Surrogate-model predictions

Calculations on face-centered cubic Au(111) on top of cubic YN(100) with ML-r2SCAN+rVV10 with HSE06 band edges (remark: this method failed a lab check) yield an electron injection barrier of 0.17 eV.
With ML-r2SCAN with HSE06's shift, we obtain for amorphous Bi–Mg–O (33 at.% Bi, 8.8 at.% Mg and 58.2 at.% O) (remark: a learned potential made the glass; this method failed a lab check) an estimated band gap energy by the Tauc method of 3.03 eV.
With ML-HSE, we obtain for Ra3Yb2MoO9 [P-3m1] an ε∞ of 4.37.
Calculations on cubic CoSi2(110) grown on tetragonal SnO2(100) with ML-r2SCAN+rVV10 (remark: this method failed a lab check) yield an ideal work of separation (W_sep) of 2.21 J/m².
With ML-r²SCAN, we obtain for HfZr4Ti8Mn2C12 [I4/m] an ωp of 2.26 eV.
With ML-r²SCAN, we obtain for a (01-12)-oriented surface of K2Th(OH)6 [R-3] (from the bulk band edges) an ionization energy of 5.04 eV.
Calculations on a (11-20)-oriented surface of ZnTa4O11 [P6322] with ML-r2SCAN+rVV10 yield an ionization energy of 7.66 eV.
Calculations on monoclinic TaAs2(20-1) on top of tetragonal LaCuOSe(101) with ML-r2SCAN+rVV10 with HSE06 band edges (remark: this method failed a lab check) yield an electron injection barrier of 1.92 eV.
With ML-DD-RSH-CAM with spin-orbit coupling, we obtain for Be3Zn4Co2Se4S6 [P-1] an estimated VBM–CBM gap of 1.86 eV.
Calculations on the single-layer PtS2/NbC(100) interface with ML-r2SCAN+rVV10 yield a work per unit area to rigidly separate the interface of 1.12 J/m².
Calculations on a hexagonal BeO(11-20)/tetragonal TmOI(001) heterostructure with ML-r2SCAN+rVV10 with HSE06 band edges (remark: 4f levels left out) yield a valence band offset ΔEv (positive if lower in the substrate) of -1.93 eV.
Calculations on an O-for-N substitution in ordered Sc0.25Ga0.75N [Cm] with ML-HSE (remark: further charges may be stable) yield a (+/0) donor level above the valence band of 3.36 eV.
Calculations on amorphous CoPbB (atomic ratio Co:Pb:B = 84:7:9) with ML-r²SCAN (remark: a learned potential made the glass) yield a formation energy per atom (E_form) of 0.16 eV atom⁻¹.
Calculations on Mg7Sc2Be3 [Fd-3m] with ML-r²SCAN yield a compression modulus of 52 GPa.
Calculations on Ca8Ni15HfO24(O2)8 [Pm] with ML-r2SCANh yield an estimated VBM–CBM gap of 1.81 eV.
With ML-r2SCAN+rVV10, we obtain for CaBi2Te4 [P2/m] a compression modulus of 30.9 GPa.